Learned estimates of DFT results for real and hypothetical materials

Within ML-DFT (r2SCAN), Al15 La2 Pt2 in P-3, trigonal is found to have an electron-phonon resistivity at 300 K of 28 μΩ·cm.